{"compound": "TiRu (111)/BaF₂ (111)", "method": "ML-r2SCAN+rVV10", "remark": "this method failed a lab check", "interfacial work of separation [J/m^2]": 1.05}
{"compound": "NaBiO₃ (0001)/LaRu₂ (110)", "method": "ML-r2SCAN+rVV10", "remark": "this method failed a lab check", "interfacial work of separation [J/m^2]": 4.65}
{"compound": "Y₂BiO₂ (001)/Si (100), lattice match 3", "method": "ML-r2SCAN+rVV10", "remark": "this method failed a lab check", "interfacial work of separation [J/m^2]": 2.62}
{"compound": "HfH₂ (101)/Pt (100)", "method": "ML-r2SCAN+rVV10", "remark": "this method failed a lab check", "interfacial work of separation [J/m^2]": 4.76}